Machine-learning estimates, not calculations

Task: estimate the ML-predicted DFT-HSE06 result for the Na_B-H_i complex in cubic boron arsenide [F-43m].
Answer: binding energy of the complex (Na_B⁰ + H_i⁰ → (Na_B–H_i)⁰, positive means attraction) 1.63 eV

Q: What does ML-DFT-r2SCAN give for C migration by the interstitial mechanism in ZnSe [F-43m] (zinc-blende, charge +4)?
A: The migration barrier is 1.44 eV.

Task: estimate the ML-estimated DFT-HSE06 result for the As_Zr-W_Hf complex in HZO [Pc] (chemically ordered alloy) (remark: shallow levels aren't counted).
Answer: (+2/+1) CTL below the CBM 2.33 eV

Q: What does surrogate DFT-HSE06 give for interstitial Co next to interstitial Cu in diamond cubic Si [Fd-3m]?
A: The binding energy of the complex (E_F at the VBM, positive means attraction) is -0.18 eV.

Q: What does ML-predicted DFT-r2SCAN give for vacancy-assisted diffusion of substitutional tellurium on oxygen sites in hafnium oxide [P21/c] (monoclinic, q=+2)?
A: The migration barrier is 2.96 eV.

Task: estimate the surrogate DFT-HSE06 result for K on In's site next to Mo on In's site in bixbyite In2O3 [Ia-3].
Answer: binding energy of the complex (K_In⁻² + Mo_In⁺³ → (K_In–Mo_In)⁺¹, positive means attraction) 2.47 eV

Q: What does estimated DFT-HSE06 give for Si on Y's site next to Zn on Y's site in cubic Y2O3 [Ia-3]?
A: The binding energy of the complex (Si_Y⁺¹ + Zn_Y⁻¹ → (Si_Y–Zn_Y)⁰, positive means attraction) is 0.82 eV.

Q: What does ML-DFT-HSE06 give for the Hf_Zn-Ga_i complex in IGZO [P2/m] (chemically ordered alloy)?
A: The binding energy of the complex (neutral defects, positive means attraction) is -0.1 eV.